Surrogate-model predictions for possibly hypothetical materials (not calculations)

When the (102) facet of Cr20Co3Te40Rh2 in Pbcm is calculated with ML-BEEF-vdW, on RPBE's structures, the E_ads of OH (BEEF-vdW) is -0.34 eV.